Surrogate-model predictions

| Compound | Theory | Remark | Interfacial work of separation [J/m²] |
|---|---|---|---|
| film of Fm-3m La(111) on P6₃/mmc Ti₃SiC₂(0001) | ML-r2SCAN+rVV10 | - | 3.12 |
| film of Pnma GeS(100) on Pnma SrH₂(001) | ML-r2SCAN+rVV10 | - | 0.46 |
| film of Pnma HfSi(001) on P-1 CaGe₂O₅(100) | ML-r2SCAN+rVV10 | this method failed a lab check: work of separation | 2.27 |
| OsO₂(101) (rutile type)–Cu(111) interface | ML-r2SCAN+rVV10 | this method has passed no lab check, and failed one on pairs that react | 1.84 |